Estimated by a model fitted to DFT

tetragonal SrTiO3, Al_Ti-Be_Sr complex
functional: surrogate HSE06
fixed-charge binding energy for Al_Ti(+1) + Be_Sr(+1) → Al_Ti–Be_Sr(+2): 0.37 eV

β-Ga2O3, Y on Ga's site next to interstitial Ga
functional: ML-HSE06
neutral binding energy: 0.23 eV

wurtzite AlN, Ge_Al-P_N complex
functional: surrogate HSE06
fixed-charge binding energy (q = +1): 0.46 eV

molybdenite (MoS2) [P63/mmc], Sc_Mo substitutional defect and N at an interstitial site on neighbouring sites
functional: ML-estimated HSE06
equilibrium binding energy at mid-gap: 1.09 eV

α-Al2O3, one As atom in place of a host Al atom and substitutional N on the O site on neighbouring sites
functional: ML-estimated HSE06
binding energy (positive if they attract) (As_Al(+2) + N_O(0) → As_Al–N_O(+2)): 0.6 eV

monoclinic ZrO2 [P21/c], complex of B substituting for Zr and Sr substituting for Zr
functional: ML-estimated HSE06
reaction energy gain for B_Zr(-1) + Sr_Zr(-2) → B_Zr–Sr_Zr(-3): 0.55 eV

α-quartz GeO2 [P3121], nearest-neighbour configuration of an extra Li atom between lattice sites and the Al-on-Ge substitution
functional: ML-estimated HSE06
reaction energy gain for Al_Ge(0) + Li_i(+1) → Al_Ge–Li_i(+1): 0.26 eV

low quartz (SiO2), As_Si-C_i pair
functional: ML-predicted HSE06
binding energy (positive if they attract) (Fermi level at mid-gap): 1.96 eV

wurtzite ZnO [P63mc], Sn at a site normally held by Zn as a nearest neighbour of the Cd-on-Zn substitution
functional: ML-estimated HSE06
binding energy (positive if they attract) (Fermi level at the valence band's top): -0.18 eV

rhombohedral LaAlO3, Sn on Al's site next to interstitial Fe
functional: ML-predicted HSE06
binding energy (positive if they attract) (between neutral defects): 0.31 eV

zinc-blende GaSb [F-43m], nearest-neighbour configuration of Te substituting for Sb and the Nb-on-Ga substitution
functional: ML-predicted HSE06
binding energy (positive if they attract) (between neutral defects): 0.21 eV

2H-WS2 [P63/mmc], one Lu atom in place of a host W atom as a nearest neighbour of the Si-on-S substitution
functional: surrogate HSE06
neutral binding energy: 0.41 eV

anatase TiO₂, complex formed by interstitial vanadium and a titanium vacancy defect
functional: ML-predicted HSE06 hybrid DFT
pair binding energy for (Vac_Ti-vanadiumᵢ)⁻ from Vac_Ti⁴⁻ + vanadiumᵢ³⁺ (positive means attraction): 2.83 eV

alpha-GaN, 1NN complex of the Mn_i defect with Ta occupying one Ga site
functional: surrogate HSE06
neutral-state association energy: 0.94 eV

rutile SnO2, complex of Ga substituting for Sn and Na at a Sn site
functional: surrogate HSE06
binding energy of the complex formed via Ga_Sn(-1) + Na_Sn(-3) → Ga_Sn–Na_Sn(-4): -1.06 eV

silicon, nearest-neighbour pair of one Co atom in an interstitial position and an extra F atom between lattice sites
functional: surrogate HSE06
reaction energy gain for Co_i(+1) + F_i(+1) → Co_i–F_i(+2): -0.14 eV